According to ML-r²SCAN+rVV10, Sr$_{6}$As$_{2}$PN [P2$_{1}$/c] has a ΔH$_{f}$ of -1.19 eV per atom. At the ML-HSE06 + SOC level, Al0.5Ga0.5As0.5P0.5/Zn0.875Mg0.125Se on GaAs(001) (remark: this method failed a lab check) shows a conduction band offset E$_{c}$(Zn$_{0.875}$Mg$_{0.125}$Se) − E$_{c}$(Al$_{0.5}$Ga$_{0.5}$As$_{0.5}$P$_{0.5}$) of -0.11 eV. At the ML-r²SCAN+rVV10 level, CsSnSbTe$_{3}$ [P3m1] shows a G of 17.8 GPa. At the ML-r2SCAN level, the (213) surface of Fe2Ni [I4/mmm] shows a work function of 4.30 eV. According to ML-r2SCAN, Ag$_{3}$Sb [P2/m] has a bulk elastic modulus of 79 GPa. According to ML-r²SCAN and HSE06, Ba$_{9}$Ca$_{3}$La$_{4}$Fe$_{8}$O$_{30}$ [P1] has a static dielectric constant of 25.8. According to ML-r²SCAN+rVV10, amorphous Ga15Ge85 (remark: a learned potential made the glass) has an energy of formation from the elements of 0.17 eV per atom. According to ML-r2SCAN, a NiCoCr$_{4}$S$_{8}$(3 3 1) slab [F-43m] has a valence band maximum below the vacuum level of 5.50 eV. At the ML-r2SCAN level, a dilute Se solute in Zr [P63/mmc] shows a solution energy referenced to the solute's elemental chemical potential of -1.16 eV. At the ML-r2SCAN level, the (100) surface of PdTe [P42/m] shows a work function of 4.99 eV. At the ML-r2SCAN level, a-SiO$_{2}$/a-HfO$_{2}$ (oxide layer: 75% Rb + 25% Pm) (remark: a learned potential made the glass; this method failed a lab check; the HfO2 is largely crystalline) shows a ΔV$_{th}$ of -1.758 V. According to ML-r²SCAN+rVV10, melt-quenched amorphous Se-Ge-Te (29 at.% Ge and 13 at.% Te, balance Se) (remark: a learned potential made the glass) has a mass per unit volume of 4.37 g cm⁻³. At the ML-r²SCAN with HSE06 band edges level, H$_{\mathrm{i}}$ in GaAlO$_{3}$ [R32] (in the growth limit that most favours this defect) (remark: further charges may be stable) shows a midgap formation energy of 1.24 eV. At the ML-r2SCAN level, In2OF5 [C2/m] shows an ε$_{∞}$ of 2.55. At the ML-r²SCAN+rVV10 level, the Ce(111)–Li$_{3}$PO$_{4}$(110) (lithiophosphate type) interface (remark: this method failed a lab check) shows a separation work of 0.70 J/m². At the ML-r2SCAN level, a Zr$_{3}$Se(1 1 2) slab [Cmcm] shows a work function of 3.57 eV.